formula & space group & system & method & remark & result \\
\hline
Mg$_{4}$Al$_{6}$O$_{12}$S & Cm, no. 8 & 300 K & ML-DFT-r2SCAN & - & isotopically pure lattice thermal conductivity 21.0 W/(m K) \\
film of R32 trinickel diselenide (01$\bar{1}$2) on F$\bar{4}$3m gallium phosphide (111)B, lattice match 2 & - & - & ML-r2SCAN+rVV10 with HSE06 band edges & this method failed a lab check & electron barrier 1.53 eV \\
SrSm$_{2}$S$_{2}$F$_{4}$ & I4/mmm, no. 139 & - & ML-DFT-r2SCAN & - & formation energy -3.65 eV/atom \\
amorphous Mo72W22Ba6 oxide & - & - & ML-r2SCAN+rVV10 & a learned potential made the glass & density 4.85 g/cm³ \\